Surrogate-model predictions

{"compound": "P4/mmm NbIr(110) on I-42d CuPN2(101)", "method": "ML-predicted r2SCAN+rVV10", "remark": "this method failed a lab check: work of separation", "interface separation energy [J m⁻²]": 3.96}
{"compound": "C2/m NbAs2(10-1) on P4/mmm CuAu(110)", "method": "ML-predicted r2SCAN+rVV10", "interface separation energy [J m⁻²]": 1.82}
{"compound": "YCuO2(11-20)/NaBr(100) stack", "method": "ML-predicted r2SCAN+rVV10", "interface separation energy [J m⁻²]": 0.57}
{"compound": "Im-3m Mo(100) on Fm-3m MnS(100)", "method": "ML-predicted r2SCAN+rVV10", "remark": "this method failed a lab check: work of separation", "interface separation energy [J m⁻²]": 2.34}